Calculated results with some random noise added

At the approximate r2SCAN level, Cu_i migration in garnet Al5Y3O12 (+1 charge state) shows a migration barrier for 3D diffusion of 0.54 eV.